# ML estimates (not simulated directly)

[ML-r²SCAN] Na5SiAs3 (P42/mnm): conduction-band effective mass = 0.76 mₑ
[ML-HSE] CuPtAsO6 (C2/c, monoclinic): conduction-band effective mass = 2.54 mₑ
[ML-r2SCAN+rVV10] MnSn2Se3 (I4/mmm): conduction-band effective mass = 0.230 mₑ
[ML-r²SCAN] Li3Ti2O2(AsO4)2F (Fmm2, orthorhombic): conduction-band effective mass = 3.8 mₑ